Estimates, from a fitted model

Columns: ML-estimated volume per atom [Å³ per atom]; ML-estimated thermal conductivity [W/mK]; ML-estimated coefficient of linear thermal expansion [10⁻⁶/K]; ML-estimated Debye temperature [K]; ML-estimated bulk modulus [GPa]
Al2Ti2O7: 11.2 4.48 6.1 680 155
Ho0.15Dy0.85Fe10Re2: 13.4 7.0 8.8 366 173
Ag5H10Se2N2O4F6: 11.7 0.55 26.0 201 29.1
K3Rb5Ni3S7: 29 0.96 28.7 186 21.1
Na2Fe3H4Mo3O16 (space group Cmc2_1, no. 36): 12.2 2.17 12.9 375 58
Nd3AlFeS7: 21 1.23 10.7 285 65
Pr5Ni6Ag11: 19.0 19.7 14.8 201 84
ErZn4: 17.6 30.8 16.6 304 79
V7H4Cl4FGaO: 13.2 2.16 17.1 365 67
K4Mo5H4S2O23: 14.3 1.33 30.0 276 24.9
Na2CdGe: 25 1.36 32.2 223 30.5
CsMn9H5CF5: 12.6 2.42 18.5 365 60
YbFeSe4: 23 1.74 13.3 203 44.7
CaCo3Sn2HO9: 10.9 2.67 10.9 468 149
AlBV0.1P1.9H5NO9: 9.4 2.69 14.2 545 41.2
Sr2Hf7O16: 12.6 2.66 7.4 458 180